Task: estimate the ML-r²SCAN result for crystalline Ru3Pt on amorphous ZrO2 (remark: a learned potential made the glass).
Answer: rigid work of separation 1.57 J/m2

Q: What does ML-r²SCAN give for largely disordered Au3Ta on amorphous ZrO2 (remark: a learned potential made the glass)?
A: The rigid work of separation is 2.34 J/m2.

Task: estimate the ML-r²SCAN result for the Zr3In/amorphous HfO2 interface, with 7 O/nm² at the interface (remark: a learned potential made the glass).
Answer: rigid work of separation 3.34 J/m2

Task: estimate the ML-r²SCAN result for the InTa/amorphous HfSiO4 interface (remark: a learned potential made the glass).
Answer: rigid work of separation 0.32 J/m2

Task: estimate the ML-r²SCAN result for the Nb3Sb/amorphous HfO2 interface (remark: a learned potential made the glass).
Answer: rigid work of separation 1.19 J/m2

Task: estimate the ML-r²SCAN result for largely disordered Al on amorphous ZrO2 with 7 O/nm² between them (remark: a learned potential made the glass).
Answer: rigid work of separation 3.67 J/m2

Q: What does ML-r²SCAN give for the Pd3Pt/amorphous Al2O3 interface (remark: a learned potential made the glass)?
A: The rigid work of separation is 1.10 J/m2.

Task: estimate the ML-r²SCAN result for the Ir3Ti/amorphous ZrO2 interface, with 7 O/nm² at the interface (remark: a learned potential made the glass).
Answer: rigid work of separation 3.54 J/m2

Q: What does ML-r²SCAN give for crystalline Hf3MoN4 on amorphous HfO2 with 2 O/nm² between them (remark: a learned potential made the glass)?
A: The rigid work of separation is 4.59 J/m2.

Task: estimate the ML-r²SCAN result for crystalline Nb3TiC4 on amorphous HfO2 (remark: a learned potential made the glass).
Answer: rigid work of separation 1.55 J/m2

Q: What does ML-r²SCAN give for the crystalline Zr3PtN4/amorphous ZrO2 interface (remark: a learned potential made the glass)?
A: The rigid work of separation is 2.64 J/m2.

Q: What does ML-r²SCAN give for the crystalline V3Ba/amorphous ZrO2 interface (remark: a learned potential made the glass)?
A: The rigid work of separation is 3.23 J/m2.

Q: What does ML-r²SCAN give for the Zn3Ag/amorphous ZrO2 interface (remark: a learned potential made the glass)?
A: The rigid work of separation is 0.76 J/m2.

Q: What does ML-r²SCAN give for the largely disordered BeZr/amorphous HfSiO4 interface, with 4.5 O/nm² at the interface (remark: a learned potential made the glass)?
A: The rigid work of separation is 2.53 J/m2.

Task: estimate the ML-r²SCAN result for the crystalline Mg3WN4/amorphous ZrO2 interface, with 7 O/nm² at the interface (remark: a learned potential made the glass).
Answer: rigid work of separation 3.76 J/m2

Q: What does ML-r²SCAN give for the Ir3Sc/amorphous SiO2 interface (remark: a learned potential made the glass)?
A: The rigid work of separation is 1.74 J/m2.

Q: What does ML-r²SCAN give for the crystalline PdRe/amorphous HfO2 interface (remark: a learned potential made the glass)?
A: The rigid work of separation is 1.93 J/m2.

Q: What does ML-r²SCAN give for the Be3Zr/amorphous ZrO2 interface, with 7 O/nm² at the interface (remark: a learned potential made the glass)?
A: The rigid work of separation is 3.16 J/m2.

Q: What does ML-r²SCAN give for AlV on amorphous ZrO2 (remark: a learned potential made the glass)?
A: The rigid work of separation is 2.20 J/m2.

Task: estimate the ML-r²SCAN result for crystalline TaV on amorphous ZrO2 (remark: a learned potential made the glass).
Answer: rigid work of separation 3.98 J/m2

Q: What does ML-r²SCAN give for the Fe3Mo/amorphous HfO2 interface (remark: a learned potential made the glass)?
A: The rigid work of separation is 2.52 J/m2.

Task: estimate the ML-r²SCAN result for the Hf3Mg/amorphous HfO2 interface (remark: a learned potential made the glass).
Answer: rigid work of separation 2.90 J/m2

Q: What does ML-r²SCAN give for Ta3Ru on amorphous ZrO2 (remark: a learned potential made the glass)?
A: The rigid work of separation is 3.58 J/m2.

Task: estimate the ML-r²SCAN result for the crystalline TiV/amorphous ZrO2 interface, with 7 O/nm² at the interface (remark: a learned potential made the glass).
Answer: rigid work of separation 3.53 J/m2

Q: What does ML-r²SCAN give for largely disordered Zr3Cr on amorphous ZrO2 (remark: a learned potential made the glass)?
A: The rigid work of separation is 4.37 J/m2.

Q: What does ML-r²SCAN give for CaGa on amorphous HfO2 (remark: a learned potential made the glass)?
A: The rigid work of separation is 2.65 J/m2.

Task: estimate the ML-r²SCAN result for the crystalline Nb3Ta/amorphous ZrO2 interface, with 7 O/nm² at the interface (remark: a learned potential made the glass).
Answer: rigid work of separation 2.75 J/m2

Task: estimate the ML-r²SCAN result for the crystalline Hf3WN4/amorphous Al2O3 interface (remark: a learned potential made the glass).
Answer: rigid work of separation 1.05 J/m2

Q: What does ML-r²SCAN give for the Sn3Ti/amorphous ZrO2 interface (remark: a learned potential made the glass)?
A: The rigid work of separation is 1.13 J/m2.

Task: estimate the ML-r²SCAN result for AlMo on amorphous HfSiO4 (remark: a learned potential made the glass).
Answer: rigid work of separation 1.15 J/m2

Task: estimate the ML-r²SCAN result for LuSc on amorphous ZrO2 (remark: a learned potential made the glass).
Answer: rigid work of separation 5.11 J/m2

Q: What does ML-r²SCAN give for the AlSi/amorphous SiO2 interface (remark: a learned potential made the glass)?
A: The rigid work of separation is 1.12 J/m2.